# ML estimates for materials that may not exist (not first-principles results)

Task: estimate the ML-r²SCAN+rVV10, averaged at 300 K result for GeTe2C2Se4O24 (Cmmm).
Answer: direction-averaged hole mass 4.4 m_0

Q: What does ML-r2SCAN give for Ba4Pb2Zn4B14O31 (P1, #1)?
A: The m_h* is 6.1 m_0.

Task: estimate the ML-r2SCAN result for Gd3Bi5O12 (gadolinium bismuth oxide) (P43212, #96).
Answer: m_h* 5.7 m_0

Task: estimate the ML-r2SCAN result for PaTa2B3O12 (Fddd, #70).
Answer: m_h* 2.22 m_0

Task: estimate the ML-r2SCAN result for ZnInAlF6 (zinc indium aluminum fluoride) (Imma, #74).
Answer: m_h* 6.2 m_0

Q: What does ML-r2SCAN give for C12H13N3O6 (P21)?
A: The m_h* is 11.3 m_0.

Q: What does ML-r²SCAN, averaged at 300 K, over all directions give for Sn3SiO8 (P3221, #154)?
A: The direction-averaged hole mass is 12.5 m_0.

Task: estimate the ML-r2SCAN result for Cd3SnSi2O9 (P21/c, #14).
Answer: m_h* 5.8 m_0

Task: estimate the ML-r²SCAN+U result for Sr4MgV3O12 (strontium magnesium vanadium oxide) (I4/mmm, #139).
Answer: m_h* 5.3 m_0

Task: estimate the ML-HSE06 with spin-orbit coupling where it matters, averaged at 300 K, over all directions result for Ag3HgMnO4 (silver mercury manganese oxide) (P1, #1) (carriers: holes).
Answer: avg. m_h* at the HSE06 level 1.56 m_0

Task: estimate the ML-r²SCAN+rVV10 result for Na3ICl2 (P-3m1, #164).
Answer: m_h* 2.04 m_0

Q: What does ML-r2SCAN give for Pb2(OH)2BrF (Cm, #8)?
A: The m_h* is 1.53 m_0.

Q: What does ML-r²SCAN, averaged at 300 K, over all directions give for NiIn2Te4 (nickel indium telluride) (R-3m, #166)?
A: The direction-averaged hole mass is 1.28 m_0.

Task: estimate the ML-r²SCAN+rVV10 result for K2NpS2Br4 (C2/m, #12).
Answer: m_h* 4.4 m_0

Task: estimate the ML-r²SCAN+rVV10 result for Cs2NaNbI8 (cesium sodium niobium iodide) (I4mm, #107).
Answer: m_h* 0.93 m_0

Task: estimate the ML-r²SCAN+rVV10 result for P28H40O2 (P-1, #2).
Answer: m_h* 6.0 m_0